# Surrogate-model predictions for real and hypothetical materials

We ran ML-HSE06 + spin-orbit coupling on Al0.1875Ga0.8125Sb/In0.0625Al0.5Ga0.4375Sb on Al0.4375Ga0.5625Sb(001) (remark: this method failed a lab check) and found that its band offset CBM(In0.0625Al0.5Ga0.4375Sb) − CBM(Al0.1875Ga0.8125Sb) is 0.30 eV.
When In0.5Al0.5As/In0.625Ga0.375As0.5625P0.4375 on InP(001) is calculated with ML-HSE06 + spin-orbit coupling (remark: this method failed a lab check), the band offset CBM(In0.625Ga0.375As0.5625P0.4375) − CBM(In0.5Al0.5As) is -0.38 eV.
We ran ML-HSE06 + spin-orbit coupling on Si0.0625Ge0.9375/GaAs0.9375P0.0625 on Ge(001) (remark: this method failed a lab check) and found that its band offset CBM(GaAs0.9375P0.0625) − CBM(Si0.0625Ge0.9375) is 0.01 eV.
We ran ML-HSE06 + spin-orbit coupling on In0.9375Ga0.0625P/ZnTe on In0.8125Ga0.1875P(001) (remark: this method failed a lab check) and found that its band offset CBM(ZnTe) − CBM(In0.9375Ga0.0625P) is 1.03 eV.
When Si0.78125Ge0.21875/Si0.5625Ge0.4375 on Si0.875Ge0.125(001) is calculated with ML-HSE06 + spin-orbit coupling (remark: this method failed a lab check), the band offset CBM(Si0.5625Ge0.4375) − CBM(Si0.78125Ge0.21875) is 0.09 eV.
When Al0.9375Ga0.0625As/In0.5Ga0.5P on GaAs(001) is calculated with ML-HSE06 + spin-orbit coupling (remark: this method failed a lab check), the band offset CBM(In0.5Ga0.5P) − CBM(Al0.9375Ga0.0625As) is 0.01 eV.
We ran ML-HSE06 + spin-orbit coupling on Hg0.625Mg0.375S0.8125Se0.1875/In0.3125Al0.6875As on InP(001) (remark: this method failed a lab check) and found that its band offset CBM(In0.3125Al0.6875As) − CBM(Hg0.625Mg0.375S0.8125Se0.1875) is 1.09 eV.
When In0.8125Ga0.1875As0.1875P0.6875Sb0.125/In0.1875Al0.8125As0.8125P0.1875 on AlP(001) is calculated with ML-HSE06 + spin-orbit coupling (remark: this method failed a lab check), the band offset CBM(In0.1875Al0.8125As0.8125P0.1875) − CBM(In0.8125Ga0.1875As0.1875P0.6875Sb0.125) is 0.16 eV.
We ran ML-HSE06 + spin-orbit coupling on Al0.125Ga0.875N/In0.5625Ga0.4375N on Al0.0625Ga0.9375N(0001) (remark: this method failed a lab check) and found that its band offset CBM(In0.5625Ga0.4375N) − CBM(Al0.125Ga0.875N) is -1.26 eV.
We ran ML-HSE06 + spin-orbit coupling on GaAs0.0625Sb0.9375/In0.875Ga0.125As0.5P0.5 on GaSb(001) (remark: this method failed a lab check) and found that its band offset CBM(In0.875Ga0.125As0.5P0.5) − CBM(GaAs0.0625Sb0.9375) is -0.55 eV.
We ran ML-HSE06 + spin-orbit coupling on AlAs0.3125Sb0.6875/MgSe0.6875Te0.3125 on GaAs(001) (remark: this method failed a lab check) and found that its band offset CBM(MgSe0.6875Te0.3125) − CBM(AlAs0.3125Sb0.6875) is 0.08 eV.
We ran ML-HSE06 + spin-orbit coupling on CdS/GaAs0.625P0.375 on InP(001) (remark: this method failed a lab check) and found that its band offset CBM(GaAs0.625P0.375) − CBM(CdS) is 0.38 eV.
We ran ML-HSE06 + spin-orbit coupling on In0.3125Ga0.6875As/In0.6875Ga0.3125P on AlSb(001) (remark: this method failed a lab check) and found that its band offset CBM(In0.6875Ga0.3125P) − CBM(In0.3125Ga0.6875As) is 0.39 eV.
We ran ML-HSE06 + spin-orbit coupling on Al0.0625Ga0.9375As0.5Sb0.5/InAs on GaAs(110) (remark: this method failed a lab check) and found that its band offset CBM(InAs) − CBM(Al0.0625Ga0.9375As0.5Sb0.5) is -0.63 eV.
When Al0.6875Ga0.3125As/In0.75Al0.25P on GaAs(001) is calculated with ML-HSE06 + spin-orbit coupling (remark: this method failed a lab check), the band offset CBM(In0.75Al0.25P) − CBM(Al0.6875Ga0.3125As) is -0.10 eV.
We ran ML-HSE06 + spin-orbit coupling on Al0.75Ga0.25As/In0.25Ga0.75As on AlP(001) (remark: this method failed a lab check) and found that its band offset CBM(In0.25Ga0.75As) − CBM(Al0.75Ga0.25As) is -0.06 eV.